Estimates, from a fitted model

For each compound: ML-estimated room-temperature resistivity [μΩ cm]; ML-estimated melting point [K]; ML-estimated thermal conductivity [W/(m K)]; ML-estimated bulk modulus [GPa]
Ge5Nb3 103 1786 11.3 160
Zr3Si0.25Ge0.75C2 40.2 2639 23.8 170
Si3Sn2S2 57 905 10.7 50
CeRu2P2 118 1881 9.9 120
GePdTa 154 1733 7.2 180
ScFe2Ge2 223 1504 6.9 120
HoB5.64C0.36 40.1 2773 31.3 190
MoO2Sn2Zr3 103 1826 10.3 140